Estimated by a model fitted to DFT

## ZnTe (F-43m), La on Zn's site next to interstitial H
surrogate DFT-HSE06 results
remark: shallow levels aren't counted
charge-state transition level (2+/0) under the CBM: 1.48 eV

## 3C-SiC, S(C)–Sn(C) center
estimated DFT-HSE06 results
remark: shallow levels aren't counted
charge-state transition level (2+/+) under the CBM: 0.02 eV

## 2H-MoS2 (P63/mmc), F on S's site next to interstitial Cu
estimated DFT-HSE06 results
remark: shallow levels aren't counted
charge-state transition level (+/0) under the CBM: 0.96 eV

## cubic Y2O3 (Ia-3, cubic), B(Y)–Ge(Y) center
estimated DFT-HSE06 results
remark: shallow levels aren't counted
charge-state transition level (+/-) under the CBM: 2.02 eV

## AlN, C(N)–N(i) center
ML-DFT-HSE06 results
remark: shallow levels aren't counted
charge-state transition level (2+/+) under the CBM: 4.03 eV

## m-HfO2, Be(Hf)–V(Hf) center
estimated DFT-HSE06 results
remark: shallow levels aren't counted
charge-state transition level (2-/4-) under the CBM: 3.4 eV

## GaP, Se(P)–C(i) center
ML-estimated DFT-HSE06 results
remark: shallow levels aren't counted
charge-state transition level (2+/+) under the CBM: 2.23 eV

## rutile GeO2, Li(Ge)–Na(Ge) center
surrogate DFT-HSE06 results
remark: shallow levels aren't counted
charge-state transition level (3-/4-) under the CBM: 1.28 eV